Machine-learning estimates, not calculations

{"formula": "Pt3Sn(111)/rock salt-type TiC(110)", "xc": "surrogate r2SCAN+rVV10", "remark": "this method has passed no lab check, and failed one on pairs that react", "work of separation W_sep [J m-2]": 3.82}
{"formula": "Zr(0001)/rutile-type IrO2(100)", "xc": "surrogate r2SCAN+rVV10", "remark": "this method has passed no lab check, and failed one on pairs that react", "work of separation W_sep [J m-2]": 6.34}
{"formula": "NiTe2(0001)/Ta5B6(010) interface", "xc": "surrogate r2SCAN+rVV10", "work of separation W_sep [J m-2]": 1.57}
{"formula": "MgAs4(101)/SrTiO3(100) interface", "xc": "surrogate r2SCAN+rVV10", "work of separation W_sep [J m-2]": 0.88}
{"formula": "TiS3(001)/Ba3MgNb2O9(11-20) interface", "xc": "surrogate r2SCAN+rVV10", "work of separation W_sep [J m-2]": 0.4}
{"formula": "I41/amd YSi2(001) on P63/mmc WS2(0001)", "xc": "surrogate r2SCAN+rVV10", "remark": "this method failed a lab check: work of separation", "work of separation W_sep [J m-2]": 0.34}
{"formula": "Ir2Si(001)/hexagonal Si3N4(10-10) interface", "xc": "surrogate r2SCAN+rVV10", "remark": "this method failed a lab check: work of separation", "work of separation W_sep [J m-2]": 2.64}
{"formula": "DyH2(111)/Ru4Si3(001) interface", "xc": "surrogate r2SCAN+rVV10", "work of separation W_sep [J m-2]": 2.76}